Estimated by a model fitted to DFT

We ran surrogate HSE on Cd migration by the interstitial mechanism in BN (F-43m) (zinc-blende, charge 0) and found that its migration barrier is 1.43 eV.
We ran ML-predicted HSE on a defect pair of a Fe interstitial and a vanadium interstitial in baddeleyite-type HfO2 (remark: shallow levels aren't counted) and found that its transition level ε(+5/+4) measured from the VBM is 1.8 eV.
We ran ML-estimated HSE on the Cr_i–N_i complex in aluminum nitride (AlN) and found that its pair binding energy for (Cr_i-N_i)^+2 from Cr_i^+1 + N_i^+1 (energy released on pairing) is 1.25 eV.
When Hf migration by the vacancy mechanism in ZnSe (F-43m) (zinc-blende, on Zn's site, paired with a vacancy of Zn, charge -2) is calculated with ML-estimated r²SCAN, the migration barrier is 1.65 eV.
We ran ML-HSE on the C_Mo–Cu_i complex in molybdenite (MoS2) (No. 194) and found that its pair binding energy for (C_Mo-Cu_i)^0 from C_Mo^-1 + Cu_i^+1 (energy released on pairing) is 1.22 eV.
We ran ML-predicted HSE on the Be_Si–C_Si complex in α-quartz SiO2 (No. 154) (remark: shallow levels aren't counted) and found that its transition level ε(−1/−2) measured down from the CBM is 4.19 eV.
We ran ML-HSE on interstitial Co (Co_i) diffusion in orthorhombic Si2N2O (doubly positive) and found that its migration barrier is 0.44 eV.
When the Ge_Si–Zn_Si complex in 4H-SiC is calculated with ML-HSE, the pair binding energy for (Ge_Si-Zn_Si)^+1 from Ge_Si^0 + Zn_Si^+1 (energy released on pairing) is -0.08 eV.
When the Fe_In–Ga_In complex in bixbyite In2O3 (No. 206) is calculated with ML-predicted HSE (remark: shallow levels aren't counted), the transition level ε(+2/+1) measured from the VBM is 0.18 eV.
We ran ML-estimated HSE on the N_P–Co_i complex in indium phosphide (InP) and found that its pair binding energy for (N_P-Co_i)^+1 from N_P^0 + Co_i^+1 (energy released on pairing) is 0.16 eV.
When the Li_Ga–Ni_i complex in gallium arsenide (GaAs) is calculated with ML-HSE, the pair binding energy for EF at the CBM (energy released on pairing) is 0.44 eV.
We ran ML-predicted HSE on the Mn_Al–V_Al complex in aluminum arsenide (AlAs) and found that its pair binding energy for EF at midgap (energy released on pairing) is 0.23 eV.
We ran ML-predicted HSE on the Sb_La–Zr_La complex in A-La2O3 and found that its pair binding energy for EF at the CBM (energy released on pairing) is 0.43 eV.
When the B_Zr–Nb_Zr complex in monoclinic ZrO2 is calculated with ML-HSE, the pair binding energy for (B_Zr-Nb_Zr)^+3 from B_Zr^+2 + Nb_Zr^+1 (energy released on pairing) is 0.02 eV.
We ran estimated HSE on the Be_i–Co_i complex in Si and found that its pair binding energy for (Be_i-Co_i)^0 from Be_i^0 + Co_i^0 (energy released on pairing) is 0.59 eV.
When the Cu_Ga–N_i complex in gallium nitride (GaN) is calculated with surrogate HSE (remark: shallow levels aren't counted), the transition level ε(+1/0) measured from the VBM is 1.19 eV.
We ran ML-estimated HSE on the Sr_Mg–Te_O complex in magnesium oxide (MgO) and found that its pair binding energy for (Sr_Mg-Te_O)^+1 from Sr_Mg^0 + Te_O^+1 (energy released on pairing) is 0.41 eV.
When the Ca_Al–P_O complex in α-Al2O3 is calculated with ML-HSE, the pair binding energy for EF at the CBM (energy released on pairing) is -0.5 eV.
We ran estimated HSE on the Ta_Hf–Na_i complex in hafnium zirconium oxide (HfZrO4) (No. 7) (alloy with ordered site occupancy) (remark: shallow levels aren't counted) and found that its transition level ε(0/−2) measured from the VBM is 4.87 eV.
We ran estimated HSE on Te migration by the interstitial mechanism in Ga2O3 (C2/m) (β-phase, charge 0) and found that its migration barrier is 0.45 eV.
We ran ML-estimated HSE on vacancy-mediated Br diffusion on the Te sublattice in zinc telluride (ZnTe) (triply positive) and found that its migration barrier is 1.39 eV.
When the Re_La–Re_La complex in rhombohedral perovskite LaAlO3 is calculated with ML-estimated HSE (remark: shallow levels aren't counted), the transition level ε(−1/−2) measured from the VBM is 4.44 eV.
When the Hf_Si–Na_i complex in beta-Si3N4 is calculated with ML-estimated HSE, the pair binding energy for (Hf_Si-Na_i)^0 from Hf_Si^-1 + Na_i^+1 (energy released on pairing) is 1.02 eV.
When the Na_W–Se_W complex in 2H-WSe2 is calculated with ML-HSE, the pair binding energy for (Na_W-Se_W)^-3 from Na_W^-3 + Se_W^0 (energy released on pairing) is 0.57 eV.